Surrogate-model predictions

estimated r2SCAN+rVV10 predicts that the tetragonal Y2BiO2(101)/orthorhombic HfGeTe4(010) interface (remark: this method failed a lab check: work of separation) has a work of separation of 0.8 J/m2.
estimated r2SCAN+rVV10 gives the orthorhombic Cu2SnTe3(010)/hexagonal chromium disilicide (10-10) interface (remark: this method failed a lab check: work of separation) a work of separation of 1.83 J/m2.
estimated r2SCAN+rVV10 gives a CuAu(101)/scheelite-structured lead tungstate (101) stack (remark: this method failed a lab check: a work of adhesion's change between two substrates) a work of separation of 0.55 J/m2.
estimated r2SCAN+rVV10 gives the cubic thorium monophosphide (100)/monoclinic scandium disilicate (010) interface (remark: this method failed a lab check: work of separation) a work of separation of 1.61 J/m2.
estimated r2SCAN+rVV10 predicts that the cubic chromium(110)/cubic scandium monoselenide (100) interface has a work of separation of 1.92 J/m2.
estimated r2SCAN+rVV10 gives the rhombohedral sodium yttrium sulfide (10-14)/monoclinic bismuth diselenide (100) interface a work of separation of 0.58 J/m2.
estimated r2SCAN+rVV10 gives the cubic tantalum carbide (100)/cubic TmIn3(110) interface a work of separation of 1.73 J/m2.
estimated r2SCAN+rVV10 gives the tetragonal platinum manganese (001)/cubic NbRh3(110) interface a work of separation of 4.83 J/m2.